Learned estimates of DFT results for real and hypothetical materials (not calculations)

crystal & symmetry & method & Fermi-level DOS including spin-orbit effects [per eV per atom] \\
\hline
Y5TeSe5 & C2/m & ML-r2SCAN+rVV10 & 0.342 \\